According to ML-r2SCAN meta-GGA, the (0001) VGa3Pd surface (space group P-3) has an average surface stress (fxx + fyy)/2 (positive in tension) of 1.0 N/m.

According to ML-r2SCAN meta-GGA, the (201) Ca10V2In2SnPd13 surface (space group P4/m) has an average surface stress (fxx + fyy)/2 (positive in tension) of 0.9 N/m.